Machine-learning estimates.

| Compound | Symmetry | Method | Mean electron effective mass [electron masses] |
|---|---|---|---|
| Mg3TiIn5F20 | Aea2 | ML-r2SCAN+U | 1.58 |
| AgLaSe2 | I-42d | ML-r2SCAN+rVV10 | 0.80 |
| KCaScAmO6 | F-43m | ML-r2SCAN+U | 6.2 |
| CsWSCl4 | C2/m | ML-r2SCAN+U+rVV10 | 3.8 |
| CsZnCd3O8 | P21 | ML-r2SCAN+U | 8.5 |
| Sr6Mg3Zn5S6O8 | P1 | ML-r2SCAN, without spin-orbit coupling, over all directions | 0.34 |
| CaScKrF7 | Pnma | ML-r²SCAN | 8.3 |
| Sr7Zr(BO3)6 | R-3 | ML-r²SCAN | 3.4 |
| TlYCl4 | P4/mmm | ML-r²SCAN | 0.88 |
| Na2LuSi2PoH2 | P21 | ML-r²SCAN | 0.54 |
| C8H10Br2N6Zn | P-1 | ML-r2SCAN+rVV10 | 7.5 |
| P4H18B12 | C2/c | ML-r2SCAN+rVV10 | 2.72 |